Rough figures, taken from calculations and perturbed at random

monoclinic hafnium dioxide (P2$_{1}$/c), complex formed by hafnium-site magnesium and hafnium-site titanium
functional: approximate HSE06
E$_{bind}$ (Mg$_{Hf}^{0}$ + Ti$_{Hf}^{0}$ ⇌ (Mg$_{Hf}$–Ti$_{Hf}$)$^{0}$, positive = bound): 0.18 eV